Machine-learning estimates, not calculations

- polar orthorhombic HfO2, Mn on Hf's site next to N on O's site: ML-HSE06 energy gain upon Mn_Hf(0) + N_O(+3) → Mn_Hf–N_O(+3) 1.36 eV
- diamond cubic Si, first-neighbour pair formed by the Cl_i defect and one Ge atom in place of a host Si atom: surrogate HSE06 binding energy with the Fermi level at the conduction band's bottom -0.05 eV
- α-quartz SiO2, Ga_Si substitutional defect and Sr on the Si sublattice side by side: estimated HSE06 binding energy (positive if they attract) (Ga_Si(0) + Sr_Si(0) → Ga_Si–Sr_Si(0)) 1.95 eV
- wurtzite AlN, C on N's site next to In on Al's site: ML-predicted HSE06 binding energy (positive if they attract) (C_N(-1) + In_Al(0) → C_N–In_Al(-1)) 0.16 eV
- zircon, ZrSiO4, complex of a scandium atom occupying a zirconium site and a C_i interstitial: surrogate HSE06 reaction energy gain for Sc_Zr(-1) + C_i(-1) → Sc_Zr–C_i(-2) -0.1 eV
- baddeleyite (ZrO2), C_i interstitial next to a Co interstitial: surrogate HSE06 charge-conserving binding energy for C_i(-2) + Co_i(-1) → C_i–Co_i(-3) 0.64 eV
- 4H-SiC, Be_C-N_i pair: ML-HSE06 complex binding energy, Be_C(-2) + N_i(0) → Be_C–N_i(-2) 0.63 eV
- hexagonal La2O3, interstitial Li atom directly beside P occupying one O site: surrogate HSE06 energy released by the reaction P_O(+3) + Li_i(+1) → P_O–Li_i(+4) -0.1 eV
- SiGe, ordered as zinc blende (the real alloy is random), Cr_Si-Sc_Si complex: estimated HSE06 pair binding energy at total charge 0 0.33 eV
- HfZrO4 (Pc), Al_Hf-F_i pair, an ordered alloy: ML-predicted HSE06 stabilization energy of the pair in Al_Hf(0) + F_i(0) → Al_Hf–F_i(0) 1.48 eV
- α-SnO, W on Sn's site next to interstitial Li: ML-estimated HSE06 Fermi-level-dependent binding energy at mid-gap -0.26 eV
- orthorhombic Si2N2O, Ge_Si substitutional defect with a single H interstitial as its nearest neighbour: ML-HSE06 binding energy (positive if they attract) (between neutral defects) 0.58 eV